Calculated results with some random noise added

Task: estimate the approximate hybrid DFT (HSE06) result for a complex of an O monovacancy and a Ge dopant on an Al site in alpha-Al2O3 [No. 167] (remark: Ge_Al–v_O(-3) can rearrange into a lower defect; Ge_Al–v_O can rearrange into a lower defect).
Answer: (3-/2-) level relative to the valence band maximum 6.36 eV

Task: estimate the approximate DFT (r2SCAN) result for Sb migration by the vacancy mechanism in C [Fd-3m] (diamond-cubic, on C's site, paired with a vacancy of C, charge -1) (remark: r2SCAN's barrier changed by -0.91 eV from the smaller supercell to the larger, so it may not be converged in the cell's size).
Answer: three-dimensional migration energy 10.04 eV

Q: What does approximate hybrid DFT (HSE06) give for a complex of a Hf dopant on a Zr site and a Ga dopant on a Zr site in m-ZrO2 (remark: the host may rearrange around Ga_Zr–Hf_Zr(+1))?
A: The donor ionization energy (0/+) is 4.36 eV.

Q: What does approximate hybrid DFT (HSE06) give for a complex of an Al monovacancy and a Zr dopant on an Al site in AlN (remark: at or just beyond a band edge in HSE06)?
A: The (3-/2-) level relative to the valence band maximum is 5.72 eV.